Estimated by a model fitted to DFT

ZrSi2-type HfGe2(010) on cubic BaO(100) was studied in surrogate r2SCAN+rVV10 (remark: this method failed a lab check: work of separation), where its ideal work of separation (W_sep) equals 1.9 J/m2.

the AgMg(110)–valentinite-structured Sb2O3(100) interface was studied in surrogate r2SCAN+rVV10 (remark: this method failed a lab check: a work of adhesion's change between two substrates), where its separation work equals 0.3 J/m2.

Pbam Ru5Si3(010) on Pm-3m SrMg(100) was studied in surrogate r2SCAN+rVV10, where its ideal work of separation (W_sep) equals 3.04 J/m2.

Within surrogate r2SCAN+rVV10, orthorhombic Ag2SeO4(001) on trigonal Mg3Nb6O11(0001) is found to have an ideal work of separation (W_sep) of 1.56 J/m2.

Fm-3m PaAs(100) on P-3m1 Ti2O(01-11) was studied in surrogate r2SCAN+rVV10, where its ideal work of separation (W_sep) equals 2.26 J/m2.

Within surrogate r2SCAN+rVV10, α2-Ti3Al(0001) on tetragonal Ti3Ge(101) is found to have an ideal work of separation (W_sep) of 3.79 J/m2.

Pm-3m ErMg(111) on Pa-3 MgSe2(100) was studied in surrogate r2SCAN+rVV10 (remark: this method failed a lab check: work of separation), where its ideal work of separation (W_sep) equals 3.43 J/m2.

Within surrogate r2SCAN+rVV10, P4/mmm MnGa(001) on Pbcn W2C(111) is found to have an ideal work of separation (W_sep) of 4.29 J/m2.

orthorhombic Y3Ge5(001) on L10 NbIr(101) was studied in surrogate r2SCAN+rVV10, where its ideal work of separation (W_sep) equals 3 J/m2.

Within surrogate r2SCAN+rVV10, P63/mmc MnSb(10-10) on Fm-3m Fe3Al(110) is found to have an ideal work of separation (W_sep) of 2.84 J/m2.

Within surrogate r2SCAN+rVV10, Pm-3m RuAl(110) on R-3m LiRhO2(10-14) (remark: this method failed a lab check: work of separation) is found to have an ideal work of separation (W_sep) of 2.66 J/m2.

P42/mnm V8N(100) on Immm RbO(001) was studied in surrogate r2SCAN+rVV10 (remark: this method failed a lab check: work of separation), where its ideal work of separation (W_sep) equals 0.52 J/m2.

Within surrogate r2SCAN+rVV10, β-Mn-type Mo3Al2C(100) on cubic TmAu(100) is found to have an ideal work of separation (W_sep) of 3.57 J/m2.

Within surrogate r2SCAN+rVV10, tetragonal NbAs(001) on trigonal AgScSe2(10-10) (remark: this method failed a lab check: work of separation) is found to have an ideal work of separation (W_sep) of 2.43 J/m2.

Within surrogate r2SCAN+rVV10, C40 NbGe2(10-10) on hexagonal Ru(10-11) is found to have an ideal work of separation (W_sep) of 4.45 J/m2.

TiSi2(021) (Cmcm) on cubic Nb3Ge(110) was studied in surrogate r2SCAN+rVV10, where its ideal work of separation (W_sep) equals 4.13 J/m2.

bcc Na(110) on L12 ThRh3(111) was studied in surrogate r2SCAN+rVV10, where its ideal work of separation (W_sep) equals 1.4 J/m2.

P-43m Cu3TaSe4(100) on P4/n SrBr2(001) was studied in surrogate r2SCAN+rVV10, where its ideal work of separation (W_sep) equals 0.42 J/m2.

C2/c Pd5B2(100) on P63/mmc Zr(10-10) was studied in surrogate r2SCAN+rVV10, where its ideal work of separation (W_sep) equals 4.6 J/m2.

Within surrogate r2SCAN+rVV10, Pa-3 PdAs2(111) on Im-3m Fe(111) is found to have an ideal work of separation (W_sep) of 3.92 J/m2.

tetragonal SnO2(101) on hexagonal MgTe(10-10) was studied in surrogate r2SCAN+rVV10, where its ideal work of separation (W_sep) equals 1.01 J/m2.

Within surrogate r2SCAN+rVV10, tetragonal Ir3Si(110) on cubic SrN2O6(100) (remark: this method failed a lab check: work of separation) is found to have an ideal work of separation (W_sep) of 0.95 J/m2.

Zn(0001) on YTaO4(010) (M′-fergusonite structure) was studied in surrogate r2SCAN+rVV10 (remark: this method failed a lab check: a work of adhesion's change between two substrates), where its separation work equals 0.48 J/m2.

orthorhombic CoB(001) on orthorhombic Ti6Ge5(010) was studied in surrogate r2SCAN+rVV10, where its ideal work of separation (W_sep) equals 3.48 J/m2.